These calculated values have been blurred a little, so none is exact

* zinc-blende ZnSe, Ti substituting Zn and migrating via a Zn vacancy with charge 0: approximate HSE06 migration barrier (in all three dimensions) 1.4 eV
* 4H-SiC, interstitial F carrying total charge +1: approximate HSE06 energy barrier for diffusion (excluding formation) (within the (0 0 1) plane) 2.2 eV
* Y2O3 (Ia-3), vacancy-mediated Ge diffusion, bixbyite, on Y's site, paired with a vacancy of Y, charge -2: approximate HSE06 diffusion barrier (in all three dimensions) 2.54 eV
* monoclinic HfO2, +2 state of Cu atom at an interstitial site, unpaired electrons: 1: approximate HSE06 energy barrier for diffusion (excluding formation) (in all three dimensions) 3.23 eV
* LaAlO3 (R-3c), interstitial Mn diffusion, rhombohedral, charge 0, unpaired electrons: 1: approximate r2SCAN migration enthalpy (along [1 2 -1]) 2.33 eV
* GaSb, interstitial Mn atoms with charge +2, zinc-blende, unpaired electrons: 5: approximate HSE06 energy barrier for diffusion (excluding formation) (in all three dimensions) 0.55 eV
* GaN (P63mc), interstitial Hf atoms carrying total charge +4, wurtzite: approximate r2SCAN (remark: In r2SCAN a form with the displaced host atom further from the guest, or the host further rearranged, lies up to 0.2 eV below the lowest compact form) migration barrier (within the (0 0 1) plane) 2 eV
* ZnO (P63mc), +2 state of Mn atom at an interstitial site, wurtzite, unpaired electrons: 5: approximate HSE06 activation energy for migration (in all three dimensions) 0.16 eV